Surrogate-model predictions

ML-estimated r2SCAN+rVV10 gives trigonal Co2AlSi2 (0001) on an orthorhombic BaPdS2 (010) substrate (remark: this method failed a lab check: work of separation) a separation work of 0.86 J m⁻².